# Values estimated by a neural network

formula  functional  work function difference (film minus the substrate) [eV]
PtIn$_2$(111) [Fm$\bar{3}$m]/TaIr$_3$(100) [Pm$\bar{3}$m] interface  ML-r2SCAN+rVV10  -0.9
YRh$_2$(111) [Fd$\bar{3}$m]/CoSi$_2$(110) [Fm$\bar{3}$m] interface, fit 2  ML-r2SCAN+rVV10  -1.5